Estimates for ideal, clean interfaces

TiSi(001) [Pnma] on top of Ni(110) [Fm-3m] by ML-estimated r2SCAN+rVV10 -> work of separation W_sep 4.1 J/m²
NbN(100) [Fm-3m] on top of SiO2(001) [P41212] by ML-estimated r2SCAN+rVV10 (remark: this method failed a lab check: work of separation) -> work of separation W_sep 1.8 J/m²
Gd2BiO2(103) [I4/mmm] on top of Ti2AlN(0001) [P63/mmc] by ML-estimated r2SCAN+rVV10 -> work of separation W_sep 3 J/m²
NdGa2(10-11) [P6/mmm] on top of Nb2AlC(0001) [P63/mmc] by ML-estimated r2SCAN+rVV10 -> work of separation W_sep 3.4 J/m²